Machine-learning estimates, not calculations

gadolinium antimonide (100) (Fm3̄m)/tungsten(110) (Im3̄m) | ML-predicted r²SCAN+rVV10 | W_sep: 3.1 J m⁻²
R-3m Y2C(0001) on Fm-3m La(111) | ML-predicted r²SCAN+rVV10 | W_sep: 1.8 J m⁻²